Surrogate-model predictions

crystal; functional; remark; W_sep [J m⁻²]
YGe3(010)/MnPt(101) junction; ML-estimated r²SCAN+rVV10; -; 2.92
UO3(110)/Ag2SO4(011) junction; ML-estimated r²SCAN+rVV10; -; 0.97
Tl2PtCl6(111)/cubic C(111) junction; ML-estimated r²SCAN+rVV10; -; 0.33
ScPtSb(110)/cubic ZrO2(110) junction; ML-estimated r²SCAN+rVV10; -; 1.61
Pm-3m Sr3SnO(100) on P213 PdGa(100); ML-estimated r²SCAN+rVV10; -; 1.95
HoRh(111)/ZrN(100) junction; ML-estimated r²SCAN+rVV10; -; 2.66
I4/m Nb4N5(001) on Fm-3m TaN(100); ML-estimated r²SCAN+rVV10; -; 2.6
Ni3S2(10-11)/SnF4(001) junction; ML-estimated r²SCAN+rVV10; this method failed a lab check: work of separation; 0.66